Output of a DFT surrogate (not simulated directly).

Mo7IrO16 (Immm), (Ir_Mo + Mo_Ir) defect complex, charge: 0 by ML-r2SCAN → energy to exchange two nearby atoms 0.8 eV
PtZn5 (P6/mmm), (Pt_Zn + Zn_Pt) defect complex, charge: 0 by ML-r2SCAN → energy to exchange two nearby atoms 0.5 eV
ScCu4Mg (F-43m), Cu and Mg on each other's sites, charge: 0 by ML-r2SCAN → energy to exchange two nearby atoms 0.7 eV
Zr5IrN7 (Fm-3m), (Ir_N + N_Ir) defect complex, charge: 0 by ML-r2SCAN → energy to exchange two nearby atoms 5.0 eV